Estimates, from a fitted model

# ML-estimated highest phonon frequency [cm⁻¹]; ML-estimated ΔH_f [eV/atom]; ML-estimated thermal conductivity λ [W/(m K)]; ML-estimated shear modulus [GPa]
Sr2MgTeO6 789 -2.66 3.50 80
Ce0.9O1.9Sm0.1 522 -3.81 7.8 80
GaLuO3 705 -3.11 9.9 80
LuSc3B4O12 1342 -3.36 9.4 70
Na3MoN3 930 -0.47 4.07 27
NiZr2C2 666 -0.82 19.3 110
Al2Rb4O5 774 -2.49 1.38 22
K5GeTaF14 626 -3.19 1.15 13
Mo2O2F5 959 -2.40 2.47 26
ReLi2Cl6 403 -1.38 1.34 10
Br4Na6S2 276 -1.54 1.31 12
SrAlCH 1603 -0.41 7.3 55
NaCsF3 392 -2.51 1.19 10
P63/mmc Ti3GaC2 675 -0.88 29.9 130
CeEuAl3Ge2Pd3 343 -0.86 10.9 44
Ti4ScP3 415 -1.31 14.4 90
Ta0.1Nb0.9Cu3S4 432 -0.72 3.83 24
Cu3GaS4 354 -0.51 8.6 25
ScRb3KF7 481 -3.48 1.04 17
CeNi6 312 -0.27 29.4 65
PdBr 239 -0.36 8.1 11
Mo5As2.22B0.78 528 -0.26 12.8 110
GaKS2 394 -1.26 2.77 14
HfK5As3 250 -0.69 1.03 10
Nb4LaSe8 302 -1.22 1.47 43
SnMgP2 370 -0.42 7.8 28
CuKO5 1023 -0.64 2.23 11
P-1 Cd3MgS4O12 1029 -1.61 1.64 22
antiperovskite SnY3C 407 -0.78 16.8 69
P4Rh3Tb16 248 -0.88 1.19 33
NaH0.96F0.04 574 -0.40 6.3 18
P2_1/c CuGaH4N3 2887 -0.23 3.14 22